Sc5Al3CuPt7 (P6mm) by ML-DFT (r2SCAN) -> reflectivity (450 nm) 45 %
Ba4H4BrCl3 (P4mm) by ML-r2SCAN+rVV10 shifted to the HSE06 gap -> V-number 32
Cu2CaBiS4 (I-42m) by ML-DFT (r2SCAN) -> reflectivity (550 nm) 29 %
tetragonal Ga2AsP(100) [zincblende (110)]/cubic CdTe(110) interface by ML-r2SCAN+rVV10 with HSE06 band edges -> CBM of Ga2AsP relative to CdTe 0.8 eV